Read every value below as a machine-learned estimate of what the stated method would give, not as a calculation or measurement. Some random noise has been added.

For As at a site normally held by Ge at the interface that Ge(001) forms with Mo8P5 (remark: an idealized interface), the segregation energy at the ML-DFT (r2SCAN) level of theory is -1.31 eV.
The ML-DFT (r2SCAN) value of the minimum segregation energy (interface minus semiconductor interior, at the most favourable site) for an interface between a-Ti0.8B0.2O1.63N0.18 and SiGe(001) containing the B interstitial (remark: an idealized interface; a learned potential made the glass) is about -1.8 eV.
Result for Pt3Sn on Si(001) with an extra F atom between lattice sites at the interface (remark: an idealized interface), ML-DFT (r2SCAN) level, segregation energy per atom (most stable interface position minus a position inside the semiconductor): -1.8 eV.
We report the ML-DFT (r2SCAN) best-site segregation energy (interface minus semiconductor interior) for the HfN/Si(110) interface with Cr at an interstitial site (remark: an idealized interface) as -2.5 eV.
Note on a single Sc interstitial placed at the Hf5Ge3 (Mn5Si3 type)-on-Si(111) interface (remark: an idealized interface): segregation energy (negative when the best interface site is more stable than a site inside the semiconductor) with ML-DFT (r2SCAN) is -3.1 eV.
Density functional theory with ML-DFT (r2SCAN) puts the bulk-to-interface segregation energy for Al at a site normally held by Ge at the plane of contact between NiSi and Ge(111) (remark: an idealized interface) at -0.9 eV.
[ML-DFT (r2SCAN)] The dopant segregation energy for the Nb interstitial sitting between the Er (hcp) film and the Si(111) surface (remark: an idealized interface) is about -0.9 eV.
Note that the ML-DFT (r2SCAN) segregation energy (minimum dopant energy over interface sites minus its energy within the semiconductor) for the Zr_i defect at the interface of Nb3Pt on Si(001) (remark: an idealized interface) is -3.01 eV.
Estimated segregation energy for the a-Si0.6Ca0.4O1.16N0.29/SiGe(001) interface with the Se-on-Si substitution (remark: an idealized interface; a learned potential made the glass) (ML-DFT (r2SCAN)): -1.09 eV.
The table lists the ML-DFT (r2SCAN) dopant segregation energy (positive if the dopant prefers the semiconductor interior to every interface site) for the Ag interstitial at the junction of ReSi and SiGe(001) (remark: an idealized interface) as -2.60 eV.
What does ML-DFT (r2SCAN) give for the energy of segregation (dopant at the optimal interface site minus dopant in the semiconductor) of one Ge atom in place of a host Si atom located at the Si(111)/Ir boundary (remark: an idealized interface)? -0.1 eV.
